# Neural-network predictions for materials that may not exist

Calculations on Pt in Au at 500 K with ML-DFT-r2SCAN yield a Gibbs free energy of grain boundary segregation of -0.06 eV.
Calculations on Ca<sub>2</sub>FeNiGe<sub>4</sub> in Amm2 with ML-DFT-r2SCAN yield a bulk elastic modulus of 75 GPa.
With ML-r2SCAN+rVV10, we obtain for amorphous Ti21As4S32Ca43 (remark: a learned potential made the glass) a formation energy of -1.16 eV atom⁻¹.
Calculations on Hf2Au on 3C-SiC(001) with ML-r2SCAN with HSE06 band edges (remark: this method failed a lab check) yield a barrier height Φ<sub>Bn</sub> of 0.25 eV.